Estimates for ideal, clean interfaces

Formula  Method  Remark  Result
AgLaOS (001)/LaOS (201)  ML-predicted r²SCAN+rVV10  -  work of separation (WoS) 0.98 J/m^2
HoHg (100)/TaN (10-10) [P-62m]  ML-predicted r²SCAN+rVV10  -  work of separation (WoS) 3.97 J/m^2
LaRh2 (110)/Mg (0001)  ML-predicted r²SCAN+rVV10  -  work of separation (WoS) 2.47 J/m^2
NdHg (110)/AuSn (10-11)  ML-predicted r²SCAN+rVV10  -  work of separation (WoS) 1.92 J/m^2
interface between Pt (111) and Ta-terminated TaN (10−11) (tungsten carbide structure)  ML-predicted r²SCAN+rVV10  this method has passed no lab check, and failed one on pairs that react  interfacial cleavage energy 5.31 J/m^2
CaAg (001)/Pa (101)  ML-predicted r²SCAN+rVV10  -  work of separation (WoS) 2.04 J/m^2
HoRh (111)/Al (111)  ML-predicted r²SCAN+rVV10  -  work of separation (WoS) 3.58 J/m^2
R-3m AgScO2(01-12) on C2/m In2Ge2O7(010)  ML-predicted r²SCAN+rVV10  -  work of separation (WoS) 1.35 J/m^2
TmTl (111)/FeSn (10-10)  ML-predicted r²SCAN+rVV10  -  work of separation (WoS) 2.47 J/m^2
F-43m BN(110) on P2/c ScNbO4(110)  ML-predicted r²SCAN+rVV10  -  work of separation (WoS) 1.92 J/m^2
HfMo2 (111)/Tm (10-10)  ML-predicted r²SCAN+rVV10  -  work of separation (WoS) 3.74 J/m^2
Sr2Nb5O9 (001)/MgGeP2 (001)  ML-predicted r²SCAN+rVV10  this method failed a lab check: work of separation  work of separation (WoS) 1.29 J/m^2
Pm-3m Cu3Au(111) on P63/mmc MoS2(0001)  ML-predicted r²SCAN+rVV10  this method failed a lab check: work of separation  work of separation (WoS) 0.93 J/m^2
I4/mmm WSi2(001) on Fd-3m YPt2(111)  ML-predicted r²SCAN+rVV10  -  work of separation (WoS) 3.88 J/m^2
ZnSiAs2 (110)/GaP (110)  ML-predicted r²SCAN+rVV10  -  work of separation (WoS) 1.93 J/m^2
Er2O2Se (0001)/SiO2 (101) [P41212]  ML-predicted r²SCAN+rVV10  -  work of separation (WoS) 2.32 J/m^2